ML-r2SCAN meta-GGA gives the (001) surface of Zr2MoSi in P42/mmc a surface energy of 1.90 J/m2.
ML-r2SCAN meta-GGA gives amorphous germanium-sulfur (54 at.% Ge and 46 at.% S) (remark: a learned potential made the glass) a static dielectric constant of 19.3.